{"formula": "AlSb/Al0.625Ga0.375As0.5Sb0.5 interface, pseudomorphic on In0.5Al0.5As(001)", "xc": "ML-HSE06 + SOC", "remark": "this method failed a lab check", "conduction band lineup (second layer measured from the first layer) [eV]": 0.2}
{"formula": "Cu5CTe4", "sg": "I-42m", "case": "(112) surface", "xc": "ML-r2SCAN+rVV10", "specific surface energy [J/m²]": 0.4}
{"formula": "WIrTe4", "sg": "Pmn2_1", "xc": "ML-r2SCAN+D4", "shear modulus [GPa]": 23}
{"formula": "ScGaHfO5", "sg": "Pnma", "xc": "ML-r2SCAN+rVV10", "CBM effective mass [m0]": 0.8}
{"formula": "CoPt(100) [P4/mmm]/Be2C(111) [Fm-3m] interface", "xc": "ML-r2SCAN+rVV10 with HSE06 band edges", "remark": "this method failed a lab check", "electron Schottky barrier [eV]": 1.3}
{"formula": "La0.5Bi0.5Al0.25Sc0.75O3/NaSbO3 on BaZr0.25Ge0.75O3(001)", "xc": "an ML model of a dielectric-dependent hybrid + SOC", "remark": "this method failed a lab check", "conduction band lineup (second layer measured from the first layer) [eV]": -2.2}
{"formula": "NiPS3(001) [C2/m]/CaSnO3(001) [Pnma]", "xc": "ML-r2SCAN+rVV10 with HSE06 band edges", "valence band lineup (film measured from the substrate) [eV]": 0.7}
{"formula": "Sb9Br2NO9F12", "sg": "P1", "xc": "ML-r2SCAN+rVV10", "bulk modulus [GPa]": 25}
{"formula": "W(110) on top of SrO-terminated SrTiO3(001)", "xc": "ML-r2SCAN+rVV10 with HSE06 band edges", "electron Schottky barrier [eV]": 0.1}
{"formula": "film of Y3Pt on a-HfO2", "xc": "ML-r2SCAN", "remark": "a learned potential made the glass", "unrelaxed W_sep [J/m²]": 3.6}
{"formula": "AlGaSb2(001)/Ni3Si interface", "xc": "ML-r2SCAN with HSE06 band edges", "remark": "this method failed a lab check", "electron Schottky barrier [eV]": 0.5}
{"formula": "P63/mmc Lu(0001) on Fm-3m LiF(100)", "xc": "ML-r2SCAN+rVV10", "remark": "this method failed a lab check", "work of separation [J/m²]": 0.5}
{"formula": "MnSc", "sg": "P4/nmm", "xc": "ML-r2SCAN, from the Fermi surface", "direction-averaged plasma frequency [eV]": 2.6}
{"formula": "UH4C8O6", "sg": "P-1", "xc": "ML-r2SCAN+rVV10", "CBM effective mass [m0]": 31}
{"formula": "MgHgZn2Se4", "sg": "I-4", "xc": "ML-r2SCAN", "r2SCAN electronic dielectric constant": 6.5}
{"formula": "Ga2AsSb(001)/MgCu2 interface", "xc": "ML-r2SCAN", "interfacial energy [J/m²]": 0.5}